Estimated by a model fitted to DFT

According to ML-estimated HSE, beryllium interstitial migration in gallium(III) phosphide (q=+2) has a migration barrier of 0.81 eV.

At the ML-predicted r²SCAN level, rhenium interstitial migration in 4H-silicon carbide [P6_3mc] (q=+1) shows a migration barrier of 2.95 eV.

At the estimated HSE level, Sr on Zr's site next to interstitial Mn in monoclinic ZrO2 [P21/c] (remark: shallow levels aren't counted) shows a transition level above valence band (+1/0) of 2.4 eV.

According to ML-estimated HSE, Ta_W-Be_W in tungstenite (tungsten disulphide) [P6_3/mmc] (remark: shallow levels aren't counted) has a transition level above valence band (-1/-2) of 0.86 eV.

According to estimated HSE, Co_i-V_O in m-hafnia (remark: shallow levels aren't counted) has a transition level above valence band (+5/+4) of 0.88 eV.

At the ML-predicted HSE level, Fe_i-Re_Ga in IGZO [P2/m] (modeled as an ordered alloy) (remark: shallow levels aren't counted) shows a transition level below conduction band (+7/+6) of 2.94 eV.

At the estimated HSE level, Si_Zr-Al_Hf in HZO [Pc] (modeled as an ordered alloy) shows a binding energy (positive if they attract) (Al_Hf(-1) + Si_Zr(0) → Al_Hf–Si_Zr(-1)) of 0.55 eV.

At the ML-estimated HSE level, Re_La-Al_La in hexagonal lanthana [P-3m1] (remark: shallow levels aren't counted) shows a transition level above valence band (-1/-2) of 4.61 eV.

At the estimated r²SCAN level, ruthenium interstitial migration in cadmium telluride (q=+1) shows a migration barrier of 0.69 eV.

According to estimated HSE, Co_i-Ge_Y in C-type yttria has a binding energy (positive if they attract) (Ge_Y(+1) + Co_i(+1) → Ge_Y–Co_i(+2)) of 0.41 eV.

At the estimated r²SCAN level, Sn migration by the interstitial mechanism in TiO2 [I41/amd] (anatase, charge +2) shows a migration barrier of 1.29 eV.

According to estimated HSE, S_O-F_O in bixbyite indium(III) oxide (remark: shallow levels aren't counted) has a transition level above valence band (+3/+1) of 1.23 eV.